Surrogate-model predictions

At the surrogate HSE06 level, Nb replacing Hf complexed with a Li interstitial in m-HfO2 shows a binding energy Eb ((Nb_Hf-Li_i) (q = +1) from Nb_Hf (q = 0) + Li_i (q = +1), positive = bound) of 0.18 eV. At the surrogate HSE06 level, Ru migration by the interstitial mechanism in ZrO2 (P42/nmc) (tetragonal, charge +2) shows a migration barrier of 2.73 eV.